{"formula": "Be2ThO4", "sg": "Pc", "case": "temperature: 300", "xc": "ML-DFT-r2SCAN", "Tr(κ_L)/3 of the isotopically pure material at 300 K (BTE, r2SCAN functional) [W/m-K]": 4}
{"formula": "CaPb3Se4", "sg": "No. 65", "case": "at 300 K", "xc": "ML-DFT-r2SCAN", "isotope-pure lattice thermal conductivity (LTC) [W/m-K]": 1.5}
{"formula": "Lu3ScIn2O9", "sg": "No. 167", "case": "temperature: 300", "xc": "ML-DFT-r2SCAN", "Tr(κ_L)/3 of the isotopically pure material at 300 K (BTE, r2SCAN functional) [W/m-K]": 9}
{"formula": "Ag2IBr", "sg": "No. 8", "xc": "ML-r2SCAN+rVV10", "Tr(κ_L)/3 of the isotopically pure material at 300 K (BTE, r2SCAN functional) [W/m-K]": 0.29}
{"formula": "half-Heusler ZrCoBi", "case": "at 300 K", "xc": "ML-DFT-r2SCAN", "isotope-pure lattice thermal conductivity (LTC) [W/m-K]": 19}
{"formula": "NaCaBr3", "sg": "Pnma", "case": "at 300 K", "xc": "ML-r2SCAN+rVV10", "isotope-pure lattice thermal conductivity (LTC) [W/m-K]": 0.6}
{"formula": "Cs2Ba9Au2Se13S", "sg": "No. 8", "xc": "ML-DFT-r2SCAN", "Tr(κ_L)/3 of the isotopically pure material at 300 K (BTE, r2SCAN functional) [W/m-K]": 0.6}
{"formula": "K9In4As7", "sg": "P-1", "case": "temperature: 300", "xc": "ML-r2SCAN+rVV10", "Tr(κ_L)/3 of the isotopically pure material at 300 K (BTE, r2SCAN functional) [W/m-K]": 0.5}
{"formula": "K3AlTe3", "sg": "No. 14", "xc": "ML-DFT-r2SCAN", "Tr(κ_L)/3 of the isotopically pure material at 300 K (BTE, r2SCAN functional) [W/m-K]": 0.4}
{"formula": "Sc2HfO5", "sg": "C2/c", "case": "at 300 K", "xc": "ML-DFT-r2SCAN", "isotope-pure lattice thermal conductivity (LTC) [W/m-K]": 8}
{"formula": "Na10Li6TiSn3S4O12", "sg": "C2/c", "xc": "ML-DFT-r2SCAN", "Tr(κ_L)/3 of the isotopically pure material at 300 K (BTE, r2SCAN functional) [W/m-K]": 1.8}
{"formula": "C5H9NO4", "sg": "No. 72", "xc": "ML-r2SCAN+D4", "Tr(κ_L)/3 of the isotopically pure material at 300 K (BTE, r2SCAN functional) [W/m-K]": 1.9}
{"formula": "LaPmSeS2", "sg": "No. 71", "case": "at 300 K", "xc": "ML-DFT-r2SCAN", "isotope-pure lattice thermal conductivity (LTC) [W/m-K]": 4}
{"formula": "zinc gallium telluride", "sg": "No. 82", "xc": "ML-r2SCAN+rVV10", "Tr(κ_L)/3 of the isotopically pure material at 300 K (BTE, r2SCAN functional) [W/m-K]": 6}
{"formula": "HgZnSe2", "sg": "R3", "case": "at 300 K", "xc": "ML-r2SCAN+rVV10", "isotope-pure lattice thermal conductivity (LTC) [W/m-K]": 0.7}
{"formula": "Cs2Rb7GdRuF18", "sg": "No. 2", "case": "at 300 K", "xc": "ML-DFT-r2SCAN", "isotope-pure lattice thermal conductivity (LTC) [W/m-K]": 0.6}
{"formula": "MgIn2Te4", "sg": "R-3m", "case": "at 300 K", "xc": "ML-r2SCAN+rVV10", "isotope-pure lattice thermal conductivity (LTC) [W/m-K]": 3}
{"formula": "TaSiBr", "sg": "No. 14", "case": "temperature: 300", "xc": "ML-DFT-r2SCAN", "Tr(κ_L)/3 of the isotopically pure material at 300 K (BTE, r2SCAN functional) [W/m-K]": 8}
{"formula": "NbIn3S9", "sg": "No. 152", "xc": "ML-r2SCAN+rVV10", "Tr(κ_L)/3 of the isotopically pure material at 300 K (BTE, r2SCAN functional) [W/m-K]": 1.2}
{"formula": "BaSr2Te3", "sg": "No. 71", "case": "at 300 K", "xc": "ML-r2SCAN+rVV10", "isotope-pure lattice thermal conductivity (LTC) [W/m-K]": 6}
{"formula": "Cd2(AsO4)F", "sg": "No. 15", "case": "at 300 K", "xc": "ML-DFT-r2SCAN", "isotope-pure lattice thermal conductivity (LTC) [W/m-K]": 1.7}
{"formula": "BaPdTeO6", "sg": "P-31c", "case": "at 300 K", "xc": "ML-DFT-r2SCAN", "isotope-pure lattice thermal conductivity (LTC) [W/m-K]": 8}
{"formula": "Cu3FeRh4O9", "sg": "No. 187", "case": "at 300 K", "xc": "ML-r2SCAN+U", "isotope-pure lattice thermal conductivity (LTC) [W/m-K]": 36}
{"formula": "C16H10N2OS", "sg": "P-1", "case": "at 300 K", "xc": "ML-r2SCAN+U", "isotope-pure lattice thermal conductivity (LTC) [W/m-K]": 1.7}
{"formula": "CdCa2Se3", "sg": "No. 164", "case": "at 300 K", "xc": "ML-r2SCAN+rVV10", "isotope-pure lattice thermal conductivity (LTC) [W/m-K]": 2.6}
{"formula": "Rb4Ag2BiAs", "sg": "No. 38", "xc": "ML-r2SCAN+rVV10", "Tr(κ_L)/3 of the isotopically pure material at 300 K (BTE, r2SCAN functional) [W/m-K]": 0.6}
{"formula": "NaInSiSe4", "sg": "No. 82", "xc": "ML-r2SCAN+rVV10", "Tr(κ_L)/3 of the isotopically pure material at 300 K (BTE, r2SCAN functional) [W/m-K]": 1.1}
{"formula": "Nd3NiAlS7", "sg": "P63", "xc": "ML-DFT-r2SCAN", "Tr(κ_L)/3 of the isotopically pure material at 300 K (BTE, r2SCAN functional) [W/m-K]": 1.8}
{"formula": "octalithium plumbate", "sg": "No. 148", "case": "at 300 K", "xc": "ML-DFT-r2SCAN", "isotope-pure lattice thermal conductivity (LTC) [W/m-K]": 4}
{"formula": "RbSn4(VO4)6", "sg": "P-1", "case": "at 300 K", "xc": "ML-DFT-r2SCAN", "isotope-pure lattice thermal conductivity (LTC) [W/m-K]": 1.4}
{"formula": "AgB2AsTe2", "sg": "No. 119", "xc": "ML-r2SCAN+rVV10", "Tr(κ_L)/3 of the isotopically pure material at 300 K (BTE, r2SCAN functional) [W/m-K]": 4}
{"formula": "RbTa2SbTeO11", "sg": "No. 2", "case": "at 300 K", "xc": "ML-DFT-r2SCAN", "isotope-pure lattice thermal conductivity (LTC) [W/m-K]": 2.9}